## Na<sub>3</sub>Al<sub>2</sub>P<sub>3</sub>O<sub>12</sub> (Pna2<sub>1</sub>)
ML-r²SCAN results
mean electron effective mass: 0.53 electron masses

## Ba<sub>3</sub>CoSc<sub>3</sub>O<sub>9</sub> (R-3)
ML-r²SCAN results
mean electron effective mass: 11.7 electron masses

## NiAu<sub>2</sub>(CN)<sub>8</sub>·8H<sub>2</sub>O (P-1)
ML-r2SCAN+rVV10 results
mean electron effective mass: 3.2 electron masses

## ZrGa6Ge2O15 (P2/m)
ML-r²SCAN results
mean electron effective mass: 0.34 electron masses

## C<sub>16</sub>H<sub>19</sub>ClO<sub>2</sub>S (P-1)
ML-r2SCAN+rVV10 results
mean electron effective mass: 7.5 electron masses

## C<sub>10</sub>H<sub>13</sub>NaAs<sub>9</sub> (P-1)
ML-r2SCAN+rVV10 results
mean electron effective mass: 1.65 electron masses

## SrMgTe2 (R-3m)
ML-r2SCAN+rVV10 results
mean electron effective mass: 0.39 electron masses

## RbBa2V2F11 (I4/mmm)
ML-r2SCAN+U+rVV10 results
mean electron effective mass: 36 electron masses